Q: What does ML-HSE06 + SOC give for In$_{0.6875}$Al$_{0.3125}$P/In$_{0.25}$Al$_{0.5625}$Ga$_{0.1875}$As$_{0.375}$Sb$_{0.625}$ on InP(001) (remark: this method failed a lab check)?
A: The electron barrier from the first layer into the second is 0.27 eV.

Task: estimate the ML-HSE06 + SOC result for InAs/In$_{0.9375}$Al$_{0.0625}$P on InAs(001) (remark: this method failed a lab check).
Answer: electron barrier from the first layer into the second 0.54 eV

Task: estimate the ML-HSE06 + SOC result for Si$_{0.8125}$Ge$_{0.1875}$/Si$_{0.90625}$Sn$_{0.09375}$ on Si$_{0.25}$Ge$_{0.75}$(110) (remark: this method failed a lab check).
Answer: electron barrier from the first layer into the second -0.01 eV

Q: What does ML-HSE06 + SOC give for Zn0.4375Cd0.5625Se/Cd0.6875Mg0.3125S on InP(110) (remark: this method failed a lab check)?
A: The electron barrier from the first layer into the second is 0.16 eV.

Q: What does ML-HSE06 + SOC give for In$_{0.5625}$Ga$_{0.4375}$As$_{0.25}$P$_{0.75}$/Hg$_{0.0625}$Zn$_{0.9375}$S$_{0.125}$Te$_{0.875}$ on CdS$_{0.625}$Se$_{0.375}$(110) (remark: this method failed a lab check)?
A: The electron barrier from the first layer into the second is 0.97 eV.

Task: estimate the ML-HSE06 + SOC result for GaAs0.5625P0.4375/Zn0.9375Mg0.0625Se on Si0.25Ge0.75(001) (remark: this method failed a lab check).
Answer: electron barrier from the first layer into the second -0.16 eV

Q: What does ML-HSE06 + SOC give for In0.375Ga0.625As0.8125Sb0.1875/AlAs0.5625Sb0.4375 on InAs(001) (remark: this method failed a lab check)?
A: The electron barrier from the first layer into the second is 0.86 eV.

Q: What does ML-HSE06 + SOC give for GaSb/Hg$_{0.4375}$Cd$_{0.5625}$S$_{0.5625}$Se$_{0.4375}$ on AlSb(110) (remark: this method failed a lab check)?
A: The electron barrier from the first layer into the second is -0.96 eV.

Q: What does ML-HSE06 + SOC give for AlAs$_{0.1875}$P$_{0.8125}$/AlP on Al$_{0.125}$Ga$_{0.875}$P(001) (remark: this method failed a lab check)?
A: The electron barrier from the first layer into the second is -0.01 eV.

Task: estimate the ML-HSE06 + SOC result for AlAs$_{0.6875}$P$_{0.3125}$/Hg$_{0.1875}$Zn$_{0.4375}$Mg$_{0.375}$Se on Cd$_{0.375}$Mg$_{0.625}$S(001) (remark: this method failed a lab check).
Answer: electron barrier from the first layer into the second -0.33 eV

Task: estimate the ML-HSE06 + SOC result for In0.8125Ga0.1875As/Hg0.0625Mg0.9375S0.6875Te0.3125 on In0.125Ga0.875Sb(001) (remark: this method failed a lab check).
Answer: electron barrier from the first layer into the second 1.26 eV

Q: What does ML-HSE06 + SOC give for In0.75Ga0.25As/In0.5625Al0.1875Ga0.25As on InP(110) (remark: this method failed a lab check)?
A: The electron barrier from the first layer into the second is 0.24 eV.

Q: What does ML-HSE06 + SOC give for Al0.875Ga0.125As0.875P0.125/Al0.9375Ga0.0625As on GaAs(001) (remark: this method failed a lab check)?
A: The electron barrier from the first layer into the second is 0.02 eV.

Q: What does ML-HSE06 + SOC give for ZnSe$_{0.6875}$Te$_{0.3125}$/In$_{0.4375}$Al$_{0.5625}$As on InP(110) (remark: this method failed a lab check)?
A: The electron barrier from the first layer into the second is 0.04 eV.

Task: estimate the ML-HSE06 + SOC result for GaAs/In$_{0.5625}$Al$_{0.4375}$As on GaAs(001) (remark: this method failed a lab check).
Answer: electron barrier from the first layer into the second 0.02 eV

Q: What does ML-HSE06 + SOC give for In$_{0.375}$Ga$_{0.625}$As$_{0.25}$Sb$_{0.75}$/In$_{0.875}$Al$_{0.125}$P on GaSb(001) (remark: this method failed a lab check)?
A: The electron barrier from the first layer into the second is 0.07 eV.

Task: estimate the ML-HSE06 + SOC result for GaSb/GaAs$_{0.1875}$Sb$_{0.8125}$ on InP$_{0.8125}$Sb$_{0.1875}$(110) (remark: this method failed a lab check).
Answer: electron barrier from the first layer into the second -0.24 eV

Q: What does ML-HSE06 + SOC give for Al$_{0.5625}$Ga$_{0.4375}$As$_{0.6875}$P$_{0.3125}$/Ge on Si$_{0.5}$Ge$_{0.5}$(001) (remark: this method failed a lab check)?
A: The electron barrier from the first layer into the second is 0.03 eV.

Q: What does ML-HSE06 + SOC give for In0.6875Ga0.3125As/InSb on GaSb(001) (remark: this method failed a lab check)?
A: The electron barrier from the first layer into the second is 0.75 eV.

Q: What does ML-HSE06 + SOC give for In0.3125Ga0.6875Sb/In0.4375Al0.5625Sb on GaSb(110) (remark: this method failed a lab check)?
A: The electron barrier from the first layer into the second is 0.40 eV.

Q: What does ML-HSE06 + SOC give for AlAs$_{0.4375}$Sb$_{0.5625}$/Ga$_{0.125}$Al$_{0.875}$As on GaAs(001) (remark: this method failed a lab check)?
A: The electron barrier from the first layer into the second is 0.14 eV.

Q: What does ML-HSE06 + SOC give for In$_{0.9375}$Ga$_{0.0625}$As$_{0.375}$P$_{0.625}$/Zn$_{0.125}$Mg$_{0.875}$S$_{0.9375}$Te$_{0.0625}$ on InAs(001) (remark: this method failed a lab check)?
A: The electron barrier from the first layer into the second is 1.06 eV.

Task: estimate the ML-HSE06 + SOC result for HgSe/Al$_{0.375}$Ga$_{0.625}$As$_{0.875}$P$_{0.125}$ on GaSb(001) (remark: this method failed a lab check).
Answer: electron barrier from the first layer into the second 1.03 eV

Task: estimate the ML-HSE06 + SOC result for MgS$_{0.5625}$Se$_{0.4375}$/Si$_{0.0625}$Ge$_{0.9375}$ on Si$_{0.5}$Ge$_{0.5}$(001) (remark: this method failed a lab check).
Answer: electron barrier from the first layer into the second -0.29 eV

Q: What does ML-HSE06 + SOC give for In$_{0.3125}$Ga$_{0.6875}$As$_{0.3125}$Sb$_{0.6875}$/In$_{0.125}$Al$_{0.875}$As$_{0.5}$Sb$_{0.5}$ on InAs(001) (remark: this method failed a lab check)?
A: The electron barrier from the first layer into the second is 0.62 eV.

Task: estimate the ML-HSE06 + SOC result for Si/Si$_{0.375}$Ge$_{0.625}$ on GaAs$_{0.25}$P$_{0.75}$(110) (remark: this method failed a lab check).
Answer: electron barrier from the first layer into the second 0.20 eV

Q: What does ML-HSE06 + SOC give for Si0.8125Ge0.1875/Si0.375Ge0.625 on Si0.5Ge0.5(110) (remark: this method failed a lab check)?
A: The electron barrier from the first layer into the second is 0.25 eV.

Task: estimate the ML-HSE06 + SOC result for Zn$_{0.9375}$Mg$_{0.0625}$Se/In$_{0.625}$Al$_{0.375}$P on GaAs(110) (remark: this method failed a lab check).
Answer: electron barrier from the first layer into the second 0.13 eV

Task: estimate the ML-HSE06 + SOC result for In$_{0.8125}$Al$_{0.1875}$As$_{0.5}$P$_{0.5}$/MgSe on GaAs$_{0.375}$Sb$_{0.625}$(001) (remark: this method failed a lab check).
Answer: electron barrier from the first layer into the second 0.74 eV

Q: What does ML-HSE06 + SOC give for Al$_{0.125}$Ga$_{0.875}$As$_{0.875}$Sb$_{0.125}$/In$_{0.4375}$Al$_{0.375}$Ga$_{0.1875}$As on GaAs(001) (remark: this method failed a lab check)?
A: The electron barrier from the first layer into the second is -0.08 eV.

Q: What does ML-HSE06 + SOC give for Si$_{0.71875}$Ge$_{0.21875}$Sn$_{0.0625}$/In$_{0.0625}$Ga$_{0.9375}$As$_{0.875}$Sb$_{0.125}$ on GaAs(110) (remark: this method failed a lab check)?
A: The electron barrier from the first layer into the second is 0.17 eV.

Task: estimate the ML-HSE06 + SOC result for Zn0.6875Cd0.3125Se/ZnSe0.8125Te0.1875 on Zn0.875Cd0.125Se(001) (remark: this method failed a lab check).
Answer: electron barrier from the first layer into the second 0.37 eV